Recall that the ML-estimated Young's modulus of Li0.6Rb0.4YF4 is 67 gigapascals.
# ML-estimated dielectric constant of Ba2Cu3O5: 12.2
Under ambient conditions, TeCuSe3 has an ML-estimated highest phonon frequency of 245 wavenumbers.
Hi all, just a reminder that the ML-estimated bulk modulus of LiCo4Sb12 is 101 GPa.
Input parameters for Li3InP2: ML-estimated total thermal conductivity = 6.8 W/mK
# ML-estimated average volume per atom of N2H3C2Cl5 (P-1): 16.56 Å³
H6MnO7Pt2's room-temperature ML-estimated atomic volume is 9.45 Å³.
The ML-estimated index of refraction of Ta0.7Nb0.3BO4 is 2.2 at ambient temperature.
Be2H17La3Li4? ML-estimated enthalpy of formation is -0.46 eV/atom.
Near room temperature, the ML-estimated fundamental band gap of BaAlSiAsS3 is 3.37 eV.
Ta5Se4 is characterized by a room-temperature ML-estimated elastic constant c11 of 110 GPa.
Table 1. Selected properties of Nd2S2O (P21/c). ML-estimated volume per atom: 21 Å³